{"formula": "Cu2Br(OH)3 bilayer", "xc": "ML-r²SCAN+rVV10", "remark": "this method failed a lab check", "work of separation W_sep [J m-2]": 0.67}
{"formula": "ordered Sc0.5In0.5N", "sg": "P2/m, No. 10", "xc": "ML-r²SCAN", "high-frequency dielectric constant ε∞ (r2SCAN)": 7.7}
{"formula": "amorphous Ta69Sn28S3", "xc": "ML-r²SCAN", "remark": "a learned potential made the glass", "static dielectric constant ε0": 20}
{"formula": "Ti6O (10-11)/FeSe2 (010) junction, coincidence cell 2", "xc": "ML-r²SCAN+rVV10", "remark": "this method failed a lab check", "W_sep [J m-2]": 3.6}